Estimates, from a fitted model

Columns: ML-estimated formation enthalpy [eV/atom]; ML-estimated highest optical phonon frequency [THz]; ML-estimated volume per atom V₀ [Å³]; ML-estimated thermal conductivity [W/(m K)]; ML-estimated hardness [HV]
Sr2Gd6Hf2Pt6O27 is -2.51 21.5 12.69 2.14 985
In$_{4}$C$_{3}$ is 0.56 18.0 17.01 9.9 585
CsCuPdF$_{5}$ (Pnma) is -2.05 17.5 17.10 1.31 299
europium(III) iodide (EuI$_{3}$) is -1.50 4.33 39.8 0.95 79
Rb$_{4}$Mg$_{5}$F$_{14}$ is -3.62 14.0 13.89 3.78 240
Lu$_{2}$Os$_{2}$O$_{7}$ is -2.38 21.7 11.78 3.48 1412
Nd3Pt2IO8 is -2.38 20.4 14.73 1.85 732
Eu$_{2}$NF is -2.30 8.44 18.45 2.48 467